Values estimated by a neural network for known or invented materials.

Calculations on monolayer InSe on Ag(110) with ML-r2SCAN+rVV10 yield an unrelaxed work of separation W_sep of 0.62 J m⁻².

Calculations on 1L-WSe2 supported on AuAl2(111) with ML-r2SCAN+rVV10 yield an unrelaxed work of separation W_sep of 0.49 J m⁻².

Calculations on monolayer BiOI on CoSi2(110) with ML-r2SCAN+rVV10 yield an unrelaxed work of separation W_sep of 0.32 J m⁻².

With ML-r2SCAN+rVV10, we obtain for 1L-SnSe supported on Pt(111) an unrelaxed work of separation W_sep of 1.91 J m⁻².

Calculations on 1L-ZrNCl supported on Ag(111) with ML-r2SCAN+rVV10 yield an unrelaxed work of separation W_sep of 0.42 J m⁻².

Calculations on monolayer BiOCl on Ru(10-10) with ML-r2SCAN+rVV10 yield an unrelaxed work of separation W_sep of 0.71 J m⁻².

With ML-r2SCAN+rVV10, we obtain for 1L-PbI2 supported on Ni(100) an unrelaxed work of separation W_sep of 1.82 J m⁻².

Calculations on 1L-GaS supported on TiSe2 with ML-r2SCAN+rVV10 yield an unrelaxed work of separation W_sep of 0.25 J m⁻².

Calculations on 1L-MoSSe (Se side down) supported on Ti2CCl2 with ML-r2SCAN+rVV10 yield an unrelaxed work of separation W_sep of 0.29 J m⁻².

With ML-r2SCAN+rVV10, we obtain for 1L-HfS2 supported on ZrC(100) an unrelaxed work of separation W_sep of 0.76 J m⁻².

Calculations on 1L-ZrS2 supported on Co(10-10) with ML-r2SCAN+rVV10 yield an unrelaxed work of separation W_sep of 1.79 J m⁻².

With ML-r2SCAN+rVV10, we obtain for monolayer phosphorene on AuAl2(111) an unrelaxed work of separation W_sep of 1.03 J m⁻².

Calculations on 1L-HfSe2 supported on Mo(100) with ML-r2SCAN+rVV10 yield an unrelaxed work of separation W_sep of 2.05 J m⁻².

With ML-r2SCAN+rVV10, we obtain for 1L-GaSe supported on HfSiS an unrelaxed work of separation W_sep of 0.27 J m⁻².

With ML-r2SCAN+rVV10, we obtain for 1L-MoS2 supported on Bi(01-12) an unrelaxed work of separation W_sep of 0.36 J m⁻².

Calculations on 1L-PtS2 supported on Au(100) with ML-r2SCAN+rVV10 yield an unrelaxed work of separation W_sep of 0.85 J m⁻².

Calculations on 1L-ZrS3 supported on Ru(11-20) with ML-r2SCAN+rVV10 yield an unrelaxed work of separation W_sep of 5.13 J m⁻².

Calculations on 1L-InSe supported on AuAl2(111) with ML-r2SCAN+rVV10 yield an unrelaxed work of separation W_sep of 0.50 J m⁻².

With ML-r2SCAN+rVV10, we obtain for 1L-SnS supported on RuAl(110) an unrelaxed work of separation W_sep of 2.47 J m⁻².

Calculations on 1L-ZrS3 supported on Bi(0001) with ML-r2SCAN+rVV10 yield an unrelaxed work of separation W_sep of 0.31 J m⁻².

With ML-r2SCAN+rVV10, we obtain for 1L-ZrS3 supported on ZrSiTe an unrelaxed work of separation W_sep of 0.28 J m⁻².

Calculations on monolayer WS2 on Tl(0001) with ML-r2SCAN+rVV10 yield an unrelaxed work of separation W_sep of 0.44 J m⁻².

With ML-r2SCAN+rVV10, we obtain for 1L-GaTe supported on Nb2CS2 an unrelaxed work of separation W_sep of 0.27 J m⁻².

With ML-r2SCAN+rVV10, we obtain for 1L-MoTe2 supported on NiTe2 an unrelaxed work of separation W_sep of 0.31 J m⁻².

With ML-r2SCAN+rVV10, we obtain for 1L-MoSSe (Se side down) supported on Au(100) an unrelaxed work of separation W_sep of 0.73 J m⁻².

With ML-r2SCAN+rVV10, we obtain for 1L-α-In2Se3 (tetrahedral In down) supported on TaN(110) an unrelaxed work of separation W_sep of 4.72 J m⁻².

Calculations on monolayer TiS3 on W(111) with ML-r2SCAN+rVV10 yield an unrelaxed work of separation W_sep of 5.54 J m⁻².

With ML-r2SCAN+rVV10, we obtain for monolayer PdS2 on TiSe2 an unrelaxed work of separation W_sep of 0.28 J m⁻².

Calculations on monolayer BiOI on Pd(100) with ML-r2SCAN+rVV10 yield an unrelaxed work of separation W_sep of 1.08 J m⁻².

With ML-r2SCAN+rVV10, we obtain for 1L-ZrS3 supported on Al(110) an unrelaxed work of separation W_sep of 1.38 J m⁻².

Calculations on 1L-WSSe (S side down) supported on HfSiS with ML-r2SCAN+rVV10 yield an unrelaxed work of separation W_sep of 0.29 J m⁻².

Calculations on monolayer SnS on CoSi2(110) with ML-r2SCAN+rVV10 yield an unrelaxed work of separation W_sep of 1.46 J m⁻².